Every entry in this file is a machine-learned estimate of what the listed functional would return, not a calculated or measured result. Some random noise has been added.

The short answer is that the ML-estimated HSE06 pair stabilization energy (energy saved by combining two neutral defects into a neutral complex) for the Sb-on-Ga substitution next to substitutional Se on the As site in In0.5Ga0.5As, with In and Ga in alternate (001) planes (the real alloy is mostly random) is 0.9 eV.
For the 1NN complex of a vacant N site with a single Ti atom replacing Si in Si2N2O (Cmc21), we find the ML-estimated HSE06 neutral-pair binding energy (positive when the pair is more stable than its separate neutral parts) to be 1.5 eV.
[ML-estimated r2SCAN] The relaxed work of separation for a layer of CuZn(110) on a substrate of fluorite-type CoSi2(111) with F at 0.56 monolayer coverage sandwiched between them (remark: not checked against measurements) is 0.2 J/m2.
Note that the ML-estimated r2SCAN segregation energy per dopant atom for the ReSi (relaxed from COD 4124670)/Si(111) interface with B occupying one Si site (remark: an idealized interface) is 0.0 eV.
Entry for interstitial C at the junction of ScSi and Ge(001) (remark: an idealized interface): ML-estimated r2SCAN dopant segregation energy (best interface site relative to the semiconductor interior, negative if the interface is preferred) = -3.68 eV.
Result for the amorphous Dy0.6Hf0.4O1.7/SiGe3(001) interface with interstitial Co (remark: an idealized interface; a learned potential made the glass), ML-estimated r2SCAN level, segregation energy (energy change on moving the dopant from inside the semiconductor to its most stable interface site): -1.6 eV.
Turning to an overlayer of NiAl(110) on α-MoB-type WB(110) with Cl at a coverage of 2/3 ML at the buried interface (remark: not checked against measurements), the ML-estimated r2SCAN relaxed work of adhesion amounts to 0.40 J/m².
[ML-estimated r2SCAN] The work of adhesion (energy per area to part the interface into relaxed surfaces, leaving the impurity where the energy is lower) for Ti(0001) on rock salt-type ScN(001) with 4.0 atoms/nm² of N trapped beneath the film (remark: not checked against measurements) is 3.2 J/m².
The predicted binding energy (separated minus paired, all defects neutral) for a complex of a single Ni interstitial and Ag on a host lattice site at nearest-neighbour separation in germanium, using ML-estimated HSE06, is about 1.30 eV.
The ML-estimated r2SCAN prediction for the energy of segregation (dopant at the optimal interface site minus dopant in the semiconductor) of Te occupying one Si site where amorphous Al0.6Nd0.4O1.5 meets Si(001) (remark: an idealized interface; a learned potential made the glass) is -0.37 eV.
Turning to Ru at an interstitial site at the interface of SiGe(110) with an overlayer of Mn5Ge3 (remark: an idealized interface), the ML-estimated r2SCAN interfacial segregation energy amounts to about -2.7 eV.
For Ga at a site normally held by Si at an interface site in the Pb/Si(001) stack (remark: an idealized interface), the ML-estimated r2SCAN interfacial segregation energy (energy at the preferred interface site, taking the semiconductor interior as zero) is -0.8 eV.
Checked the ML-estimated HSE06 binding energy (energy released when two neutral defects form a neutral pair) for the nearest-neighbour configuration of a single B interstitial and vanadium at an interstitial site in silicon and got 1.86 eV.
Q: What is the ML-estimated r2SCAN+rVV10 work of separation for a layer of Fe(110) on a substrate of BaO-ended BaSnO3(001) (cubic perovskite structure) with 13.8 atoms of Zr per square nanometre sandwiched between them (remark: this method failed a lab check: a work of adhesion's change between two substrates)? A: 1.7 J/m².
The dopant segregation energy (positive if the dopant prefers the semiconductor interior to every interface site) obtained with ML-estimated r2SCAN for the CoSi/Ge(001) heterointerface hosting interstitial Ru (remark: an idealized interface) is -2.69 eV.
The pair binding strength (energy by which the neutral pair lies below its separate neutral constituents) for a complex of substitutional Re on the Ge site and a single Mg atom replacing Ge at nearest-neighbour separation in germanium, according to ML-estimated HSE06, is 1.6 eV.
The binding energy of the added interstitial obtained with ML-estimated HSE06 for one Mn atom in an interstitial position held at a vacancy with one C on neighbouring lattice sites in Ge (remark: all defects neutral) is about 4.95 eV.
In the ML-estimated HSE06 description of a vacancy on the Si sublattice and Be on the Ge sublattice on neighbouring sites in SiGe (F-43m), the neutral-pair binding energy (positive when the pair is more stable than its separate neutral parts) is 1.3 eV.
